# Predictions of a model fitted to DFT for materials that may not exist (not first-principles results)

With ML-r2SCAN, we obtain for Hf$_{2}$ZnAl$_{2}$ (P4/mbm, No. 127) a bulk resistivity at room temperature of 37.3 μΩ-cm. With ML-r2SCAN, we obtain for Sr$_{5}$AsTe$_{4}$ (Immm, No. 71) a bulk resistivity at room temperature of 84 μΩ-cm. Calculations on TaCr$_{2}$Ag$_{4}$SbTe$_{9}$ (Pmmm, No. 47) with ML-PBEsol + spin-orbit coupling yield a bulk resistivity at room temperature of 108 μΩ-cm. Calculations on Sr$_{3}$AlZnSn$_{8}$ (I4/m, No. 87) with ML-r2SCAN yield a bulk resistivity at room temperature of 58 μΩ-cm.